ML estimates (not first-principles results).

| compound | symmetry | case | functional | result |
|---|---|---|---|---|
| thallium indium diselenide | I4/mcm | temperature: 300 | ML-r2SCAN+rVV10 | mean lattice thermal conductivity with one isotope of each element at 300 K by the Boltzmann equation in r2SCAN 0.74 W/(m K) |
| CaZrIrO6 | P-31c | at 300 K | ML-r²SCAN | isotopically pure lattice thermal conductivity 4.7 W/(m K) |
| DyNiP | F-43m | at 300 K | ML-r²SCAN | isotopically pure lattice thermal conductivity 6.0 W/(m K) |
| In6WO12 | R-3 | temperature: 300 | ML-r²SCAN | mean lattice thermal conductivity with one isotope of each element at 300 K by the Boltzmann equation in r2SCAN 3.4 W/(m K) |
| Sr3Ga2P4 | Pnnm | at 300 K | ML-r2SCAN+rVV10 | isotopically pure lattice thermal conductivity 3.6 W/(m K) |
| CaLu2Zn2Cu2O9 | I4mm | - | ML-r2SCAN+rVV10 | mean lattice thermal conductivity with one isotope of each element at 300 K by the Boltzmann equation in r2SCAN 4.1 W/(m K) |
| Mg2Sc2O5 | P2_1/c | - | ML-r²SCAN | mean lattice thermal conductivity with one isotope of each element at 300 K by the Boltzmann equation in r2SCAN 7.8 W/(m K) |
| KBe2P3O10 | C2/c | - | ML-r²SCAN | mean lattice thermal conductivity with one isotope of each element at 300 K by the Boltzmann equation in r2SCAN 2.18 W/(m K) |
| MgAu2O4 | P2_1/c | - | ML-r²SCAN | mean lattice thermal conductivity with one isotope of each element at 300 K by the Boltzmann equation in r2SCAN 7.9 W/(m K) |
| PbTi2O6 | Pbcn | temperature: 300 | ML-r²SCAN | mean lattice thermal conductivity with one isotope of each element at 300 K by the Boltzmann equation in r2SCAN 4.4 W/(m K) |
| Ge2Mn3O8 | I4/m | at 300 K | ML-r2SCAN+U | isotopically pure lattice thermal conductivity 7.2 W/(m K) |
| NaCrCl3 | C2/c | at 300 K | ML-r2SCAN+U+rVV10 | isotopically pure lattice thermal conductivity 1.06 W/(m K) |
| Mg2GaCu3MoO8 | P21 | at 300 K | ML-r²SCAN | isotopically pure lattice thermal conductivity 7.3 W/(m K) |
| MgBeSeS | R3m | temperature: 300 | ML-r2SCAN+rVV10 | mean lattice thermal conductivity with one isotope of each element at 300 K by the Boltzmann equation in r2SCAN 35 W/(m K) |
| 2,5-dithiobiurea | C2/c | temperature: 300 | ML-r2SCAN+rVV10 | mean lattice thermal conductivity with one isotope of each element at 300 K by the Boltzmann equation in r2SCAN 2.27 W/(m K) |
| Ca6Mn2GeSb3O18 | C2/c | at 300 K | ML-r2SCAN+U | isotopically pure lattice thermal conductivity 3.4 W/(m K) |
| Ta7I8 | P-1 | at 300 K | ML-r²SCAN | isotopically pure lattice thermal conductivity 0.99 W/(m K) |
| ordered Mg0.5Zn0.5S | I4_1/amd | at 300 K | ML-r²SCAN | isotopically pure lattice thermal conductivity 3.5 W/(m K) |
| AlAsP4S7 | P222 | at 300 K | ML-r2SCAN+rVV10 | isotopically pure lattice thermal conductivity 1.71 W/(m K) |
| Ca4Ta2O9 | Pbcn | at 300 K | ML-r²SCAN | isotopically pure lattice thermal conductivity 3.20 W/(m K) |
| CaMg8Zn7Ge8O32 | Pnma | at 300 K | ML-r2SCAN+U | isotopically pure lattice thermal conductivity 4.2 W/(m K) |
| Pr3AlO6 | Cmc2_1 | at 300 K | ML-r²SCAN | isotopically pure lattice thermal conductivity 4.3 W/(m K) |
| Li3BiO4 | P42/mnm | temperature: 300 | ML-r²SCAN | mean lattice thermal conductivity with one isotope of each element at 300 K by the Boltzmann equation in r2SCAN 3.5 W/(m K) |
| K2GaScO4 | Pbca | temperature: 300 | ML-r²SCAN | mean lattice thermal conductivity with one isotope of each element at 300 K by the Boltzmann equation in r2SCAN 1.50 W/(m K) |
| Ca5Sb3F | I4/mcm | at 300 K | ML-r2SCAN+rVV10 | isotopically pure lattice thermal conductivity 1.27 W/(m K) |
| KCuSe | Pnma | - | ML-r²SCAN | mean lattice thermal conductivity with one isotope of each element at 300 K by the Boltzmann equation in r2SCAN 1.13 W/(m K) |
| Ca3Ta2Si2N8 | Pca21 | temperature: 300 | ML-r²SCAN | mean lattice thermal conductivity with one isotope of each element at 300 K by the Boltzmann equation in r2SCAN 1.73 W/(m K) |
| Mg2Mn2Be4GeO11 | R3 | at 300 K | ML-r2SCAN+U | isotopically pure lattice thermal conductivity 14.2 W/(m K) |
| Mg8BeHgS10 | R3m | - | ML-r2SCAN+rVV10 | mean lattice thermal conductivity with one isotope of each element at 300 K by the Boltzmann equation in r2SCAN 6.6 W/(m K) |
| SmGaTe2 | P2_1/m | - | ML-r2SCAN+rVV10 | mean lattice thermal conductivity with one isotope of each element at 300 K by the Boltzmann equation in r2SCAN 1.13 W/(m K) |
| Si12B13O24N13 | P-6 | at 300 K | ML-r²SCAN | isotopically pure lattice thermal conductivity 16.7 W/(m K) |
| SnMgS2 | R-3m | - | ML-r²SCAN | mean lattice thermal conductivity with one isotope of each element at 300 K by the Boltzmann equation in r2SCAN 1.66 W/(m K) |